# Output of a DFT surrogate (not calculations)

When Zr(0001) on HfSiO4(101) (zircon structure) is calculated with ML-r2SCAN+rVV10 (remark: this method failed a lab check), the work of interfacial separation per unit area is 2.1 J/m2.
When a CuZn(110)/Hf-terminated orthorhombic perovskite-type strontium hafnate (101) stack is calculated with ML-r2SCAN+rVV10 with HSE06 band edges, the n-SBH is 2.7 eV.
We ran ML-r2SCAN with HSE06 band edges on copper diselenide on a diamond(110) substrate (remark: this method failed a lab check) and found that its n-SBH is 3.5 eV.
When a (001)-oriented CrSe$_{2}$S surface (P2$_{1}$/m) is calculated with ML-r²SCAN, the ionisation energy is 5.4 eV.